Machine-learning estimates for known or invented materials:

Task: estimate the ML-r²SCAN+rVV10 result for a film of AgCoO2(10-10) [P63/mmc] on InN(11-20) [P63mc].
Answer: shortest distance across the interface 2.0 angstrom